All values below are estimates from a machine-learned model of what the named method would give, not calculations or measurements. Some random noise has been added.

Within ML-r²SCAN+rVV10, the interfacial work of separation for Hf-terminated orthorhombic perovskite-structured SrHfO3(010) coated with Ni(111), with boron impurities at 3.0e14 cm⁻² at the boundary (remark: this method failed a lab check: a work of adhesion's change between two substrates) comes to 2.2 J/m².
Within ML-r²SCAN, the interfacial work of separation (both surfaces relaxed, impurity retained by the one that binds it more strongly) for a film of Cu(001) on Al-terminated 211 MAX-structured V2AlC(0001) with 0.50 ML of boron at the interface (remark: not checked against measurements) comes to 2.49 J/m².
Density functional theory with ML-r²SCAN puts the relaxed work of separation (cost per unit area of detaching the film, with the impurity on the more favourable face) for Fe(110) on MnP-structured NiGe(210) with fluorine at an areal density of 12.0 nm^-2 where the two meet (remark: not checked against measurements) at 0.61 J/m².
The short answer is that the ML-r²SCAN+rVV10 work of separation after relaxation for the TiAl(101)/HfO2(101) (tetragonal zirconia type) stack with 3.3e14 chlorine atoms per square centimetre between the layers (remark: this method failed a lab check: a work of adhesion's change between two substrates) is about 0.5 J/m².
Evaluating the relaxed work of adhesion for Mo(110) on Co-terminated FeSi-structured CoSi(111) with fluorine at an areal density of 6.0 nm^-2 between them (remark: this method has passed no lab check, and failed one on pairs that react) with ML-r²SCAN+rVV10 gives about 1.92 J/m².
Density functional theory with ML-r²SCAN+rVV10 puts the work of separation (relaxed, with the impurity staying on whichever surface gives the lower energy) for the interface between Cd(0001) and TiO2-terminated cubic perovskite-structured BaTiO3(001) containing 5.3e14 atoms/cm² of carbon (remark: this method failed a lab check: a work of adhesion's change between two substrates) at 0.15 J/m².
Method: ML-r²SCAN; property: relaxed work of separation (impurity left on the energetically preferred surface); structure: the Tl(0001)/ζ-Fe2N-structured W2C(101) boundary decorated with sulfur at a coverage of 1.23 ML (remark: not checked against measurements); value: 0.7 J/m².
